Throughout this document, values are a machine-learned model's estimates of what the named functional would produce, not calculations or measurements. Some random noise has been added.

Estimated neutral complex binding energy for the nearest-neighbour configuration of Ni on the Hf sublattice and a single O vacancy in HfSiO4 (I41/amd) (estimated HSE06): about 5.1 eV.
Question: For a pair of adjacent defects in monolayer MoS2 comprising substitutional Na on the Mo site and the P-on-S substitution, what is the binding energy (drop in energy from two distant neutral defects to one neutral pair) in estimated HSE06? Answer: 0.5 eV.
The value we adopt for the estimated HSE06 pair stabilization energy (energy saved by combining two neutral defects into a neutral complex) of the nearest-neighbour pair of an extra B atom between lattice sites and N at a site normally held by O in rhombohedral LaAlO3 is 5.14 eV.
In the estimated HSE06 description of Al at a site normally held by La next to Bi at a site normally held by O in hexagonal La2O3, the binding energy (separated minus paired, all defects neutral) is about 1.3 eV.
Evaluating the pair binding strength (energy by which the neutral pair lies below its separate neutral constituents) for the 1NN complex of a substitutional Fe atom with a substitutional Cr atom in diamond with estimated HSE06 gives 1.92 eV.
Property: pair binding strength (energy by which the neutral pair lies below its separate neutral constituents); system: one La atom in place of a host Zn atom and a single S interstitial on neighbouring sites in wurtzite ZnO; estimated HSE06 value: 1.9 eV.
With the estimated HSE06 functional, the neutral-pair binding energy for a vacancy left by a missing In atom in InGaAs2 after capturing the Sc interstitial works out to 3.49 eV.
System: H on the O sublattice in the first coordination shell of Bi at a site normally held by O in θ-Al2O3; functional: estimated HSE06; pair binding energy (energy of the isolated neutral defects minus that of the neutral pair): -0.7 eV.
When an extra Hf atom between lattice sites and the Mn-on-Mg substitution on neighbouring sites in rock-salt MgO is treated with estimated HSE06, the binding energy (cost of moving the two defects far apart, all species neutral) is 4.9 eV.
Estimated binding energy (separated minus paired, all defects neutral) for Nb substituting for Hf immediately neighbouring a single Mn atom replacing Hf in polar orthorhombic HfO2 (estimated HSE06): 4.55 eV.
The entry for Cl on the O sublattice next to the Pd_i defect in tetragonal SrTiO3 records the estimated HSE06 defect binding energy (pair and separate parts all uncharged, positive means bound) as 0.0 eV.
According to estimated HSE06, the pair dissociation energy (energy needed to split the neutral pair into isolated neutral defects) for a single Al adatom with Si at a site normally held by Se as its nearest neighbour in monolayer WSe2 equals about 2.4 eV.
